a crystalline Pt₃Ru/HfO₂ stack was studied in ML-r²SCAN (remark: a learned potential made the glass; this method failed a lab check), where its EWF equals 5.18 eV. Within ML-r2SCAN+rVV10 with HSE06 band edges, TiN(100) [Fm-3m] on Ta₃I₇(001) [Cmce] (remark: this method failed a lab check) is found to have a φBn of 0.45 eV. Within ML-r2SCAN+rVV10 with HSE06 band edges, Li₂PdO₂(001) [Immm] with an InS(101) [Pnnm] overlayer is found to have an Ev(InS) - Ev(Li₂PdO₂) of 0.82 eV. Within ML-r2SCAN+rVV10, the (101) surface of As2 Ga1 Ta5 (I4/mcm) is found to have a surface energy of 2.19 J/m^2. melt-quenched amorphous Al₂₃.₅B₂₀.₈O₃₄N₂₁.₇ was studied in ML-r²SCAN (remark: a learned potential made the glass), where its static dielectric constant equals 7.29. Cu1 Ho1 O2 (R-3m) was studied in ML-HSE (remark: 4f levels left out), where its estimated band gap equals 3.93 eV. Bi2 F5 In3 Mo3 O14 (Pm) was studied in ML-r²SCAN (remark: without LO-TO splitting), where its ω_max(Γ) equals 944 cm-1. Within ML-r2SCAN+U, Cr1 In1 O3 (P-3c1) is found to have an E_form of -2.13 eV/atom. Y hopping between interstitial positions in Bi1 Se5 Sr2 Y1 (C2) (ion charge: 1, path: the easiest) was studied in ML-r2SCAN on a learned potential's paths, where its Em equals 1.34 eV. melt-quenched amorphous Mg₁₈.₄Si₁₃.₉Sc₄.₅Y₄.₁O₅₉.₁ was studied in ML-r²SCAN (remark: a learned potential made the glass), where its estimated bandgap energy with band tails included equals 4.32 eV. Within ML-r²SCAN, the interface between NbRh₃ and Si(001) is found to have a specific interface energy γi of -0.83 J/m^2. the β-Al₀.₇₅In₀.₅Ga₀.₇₅O₃/β-(AlₓGa₁₋ₓ)₂O₃ (x = 0.125) heterojunction, strained to β-Al₀.₂₅In₀.₂₅Ga₁.₅O₃ (001) was studied in an ML model of a dielectric-dependent hybrid with spin–orbit coupling (remark: this method failed a lab check), where its Ev(β-Al₀.₇₅In₀.₅Ga₀.₇₅O₃) - Ev(β-Al₀.₂₅Ga₁.₇₅O₃) equals 0.04 eV.